Values estimated by a neural network for known or invented materials (not calculations)

ML-r²SCAN+rVV10 gives InGaSi2Te6 in Cc, No. 9 a bulk modulus K of 18.9 GPa. ML-r2SCAN gives glassy Al31B10.9O48.8N9.3 (remark: a learned potential made the glass) a low-frequency dielectric constant of 7.6.